Calculated results with some random noise added

According to approximate HSE06, Be on Al's site next to O on As's site in zinc-blende AlAs has a fixed-charge binding energy for Be_Al(-1) + O_As(+1) → Be_Al–O_As(0) of 1.51 eV.
According to approximate HSE06, the Al_Hf-La_Zr pair in HfZrO4 (space group Pc) (an ordered alloy) (remark: Al_Hf–La_Zr(0) can rearrange into a lower defect; the host may rearrange around Al_Hf–La_Zr(0); Al_Hf–La_Zr can rearrange into a lower defect) has a binding energy with pair and constituents neutral of 1.78 eV.
At the approximate HSE06 level, a complex of B on the Si site and a Fe interstitial in silicon shows a binding energy (positive if they attract) (Fermi level at the valence band's top) of 0.61 eV.
At the approximate HSE06 level, the 1NN complex of one Si atom in place of a host Ge atom with a vacancy on the Ge sublattice in alpha-quartz GeO2 (space group P3121) (remark: Si_Ge–v_Ge(0) has rearranged away from the named sites; the host may rearrange around Si_Ge–v_Ge(0); Si_Ge–v_Ge can rearrange into a lower defect; v_Ge can rearrange into a lower defect) shows a E_B (neutral) of 0.36 eV.
At the approximate HSE06 level, Na at a Zn site beside Ag in place of one Zn atom in zinc-blende ZnS (remark: the host may rearrange around Ag_Zn–Na_Zn(+1)) shows a binding energy associated with Ag_Zn(+1) + Na_Zn(-1) + h⁺ → Ag_Zn–Na_Zn(+1) of 0.92 eV.
According to approximate HSE06, the nearest-neighbour pair of substitutional C on the N site and the C_N substitutional defect in wurtzite GaN has a defect-pair binding energy for C_N(+1) + C_N(+1) → C_N–C_N(+2) of 2.5 eV.
According to approximate HSE06, the As_C-Mg_C pair in cubic diamond (C) has a pair binding energy (As_C(+1) + Mg_C(-2) → As_C–Mg_C(-1)) of 2.3 eV.
At the approximate HSE06 level, the 1NN complex of a single Be atom replacing Si with Cl substituting for C in 4H-SiC (space group P63mc) shows a binding energy (positive if they attract) (Fermi level at the conduction band's bottom) of 2.09 eV.